At the ML-r²SCAN+rVV10 with HSE06 band edges level, interstitial Se in Mg3BeTe2Se2 (P-43m) (remark: further charges may be stable) shows a donor level (+1/0) above E_v of 0.4 eV.